Estimated by a model fitted to DFT

When a complex of vanadium at a substitutional site and a silicon interstitial in elemental silicon-I is calculated with surrogate HSE06 hybrid DFT (remark: shallow levels aren't counted), the (2+/+) double donor level below the conduction band is 1.05 eV.

When Lu at a site normally held by Hf immediately neighbouring interstitial Na in monoclinic HfO2 is calculated with ML-estimated HSE06 (remark: shallow levels aren't counted), the +1/0 thermodynamic level below the CBM is 5.4 eV.

When a complex of C replacing an O atom and Sr replacing an Y atom in cubic Y2O3 (Ia-3) is calculated with ML-HSE06 (remark: shallow levels aren't counted), the CBM-referenced depth of ε(+3/+1) is 2.65 eV.

When one Mn atom in place of a host Al atom with K at a site normally held by Al as its nearest neighbour in wurtzite AlN is calculated with ML-HSE06 (remark: shallow levels aren't counted), the transition level below conduction band (-2/-3) is 1.81 eV.

We ran ML-estimated HSE06 on Ag on the Al sublattice directly beside one C atom in place of a host O atom in α-Al2O3 (R-3c) (remark: shallow levels aren't counted) and found that its +5/+4 thermodynamic level below the CBM is 7.63 eV.

We ran surrogate HSE06 on the Ga interstitial next to a single O interstitial in wurtzite GaN (remark: shallow levels aren't counted) and found that its distance of the +1/-1 level below the conduction band is 0.21 eV.

We ran surrogate HSE06 on the La_In substitutional defect next to C at a site normally held by O in bixbyite In2O3 (remark: shallow levels aren't counted) and found that its charge transition level (+4/+2) below the conduction band minimum is 0.39 eV.

We ran ML-estimated HSE06 on the nearest-neighbour pair of the Li-on-Hf substitution and the Na-on-Zr substitution in HfZrO4 (Pc) (an ordered alloy) (remark: shallow levels aren't counted) and found that its depth of the -4/-6 level below the CBM is 3.19 eV.

We ran ML-predicted HSE06 on a nearest-neighbor pair of a vacancy on the Ga site and Se in place of one O atom in β-Ga2O3 (remark: shallow levels aren't counted) and found that its transition level below conduction band (-1/-3) is 1.1 eV.

We ran ML-predicted HSE06 on the Ba_Zr-Co_i pair in monoclinic ZrO2 (remark: shallow levels aren't counted) and found that its +3/+2 transition level relative to the CBM (downward) is 4.25 eV.

When a complex of Ca at a Sn site and Zn at a Sn site in rutile SnO2 is calculated with ML-HSE06 (remark: shallow levels aren't counted), the energy of the -2/-3 transition below the conduction band bottom is 0.77 eV.

When a complex of one Mn atom in an interstitial position and one B atom in place of a host C atom at nearest-neighbour separation in C (Fd-3m) is calculated with estimated HSE06 (remark: shallow levels aren't counted), the ε(+1/0) measured down from the conduction band edge is 2.16 eV.

We ran ML-HSE06 on Ge occupying one Si site as a nearest neighbour of F on the O sublattice in ZrSiO4 (I41/amd) (remark: shallow levels aren't counted) and found that its depth of the +1/-1 level below the CBM is 1.72 eV.

We ran ML-predicted HSE06 on the H_Si-Na_Si pair in 3C-SiC (remark: shallow levels aren't counted) and found that its transition level below conduction band (-2/-3) is 0.36 eV.

When interstitial N paired with a single N atom replacing O at nearest-neighbour distance in A-La2O3 is calculated with surrogate HSE06 (remark: shallow levels aren't counted), the depth of the +2/+1 level below the CBM is 2.97 eV.